Machine-learning estimates, not calculations

## vanadium (110) (Im-3m)/indium oxide (110) (Ia-3) interface
ML-predicted r2SCAN+rVV10 results
remark: this method failed a lab check: work of separation
work of separation: 3.89 J/m²

## I4/mmm In(001) on R-3m KErTe2(10-14)
ML-predicted r2SCAN+rVV10 results
remark: this method failed a lab check: work of separation
work of separation: 0.5 J/m²

## SrTl (110) (Pm-3m)/tin (100) (I4<sub>1</sub>/amd) interface
ML-predicted r2SCAN+rVV10 results
work of separation: 1.32 J/m²

## YbPd (110) (Pm-3m)/MgSe<sub>2</sub> (110) (Pa-3) interface
ML-predicted r2SCAN+rVV10 results
remark: this method failed a lab check: work of separation
work of separation: 2.72 J/m²

## I4/mcm Ir3Si(001) on Pm-3n Nb3Pt(110)
ML-predicted r2SCAN+rVV10 results
work of separation: 5.8 J/m²

## neodymium antimonide (100) (Fm-3m)/magnesium tantalate (100) (P4<sub>2</sub>/mnm) interface
ML-predicted r2SCAN+rVV10 results
remark: this method failed a lab check: work of separation
work of separation: 1.15 J/m²

## niobium nitride (10-12) (P-6m2)/YZn (110) (Pm-3m) interface
ML-predicted r2SCAN+rVV10 results
work of separation: 3.68 J/m²

## indium monosulfide (101) (Pnnm)/copper(I) iodide (110) (F-43m) interface
ML-predicted r2SCAN+rVV10 results
work of separation: 0.37 J/m²

## Pm-3m HoRh(110) on P63/mmc C(0001)
ML-predicted r2SCAN+rVV10 results
work of separation: 0.93 J/m²

## gallium telluride (20-1) (C2/m)/lanthanum oxyselenide (01-11) (P-3m1) interface
ML-predicted r2SCAN+rVV10 results
work of separation: 0.32 J/m²

## BaAg<sub>2</sub> (011) (Imma)/tungsten carbide (11-20) (P-6m2) interface
ML-predicted r2SCAN+rVV10 results
work of separation: 1.82 J/m²

## P4/nmm BiOBr(001) on P21/c La2SiO5(10-1)
ML-predicted r2SCAN+rVV10 results
work of separation: 0.3 J/m²

## NbAu<sub>2</sub> (10-10) (P6/mmm)/titanium dioxide (110) (P4<sub>2</sub>/mnm) interface
ML-predicted r2SCAN+rVV10 results
remark: this method failed a lab check: work of separation
work of separation: 2.48 J/m²

## sodium antimonide (0001) (P6<sub>3</sub>/mmc)/boron nitride (0001) (P6<sub>3</sub>/mmc) interface
ML-predicted r2SCAN+rVV10 results
work of separation: 0.28 J/m²

## MgAl<sub>2</sub>C<sub>2</sub> (0001) (P-3m1)/bismuth niobate (010) (Pnna) interface
ML-predicted r2SCAN+rVV10 results
work of separation: 1.05 J/m²

## Ta<sub>3</sub>B<sub>2</sub> (100) (P4/mbm)/BaAu<sub>2</sub>P<sub>4</sub> (001) (Fddd) interface
ML-predicted r2SCAN+rVV10 results
remark: this method failed a lab check: work of separation
work of separation: 3.41 J/m²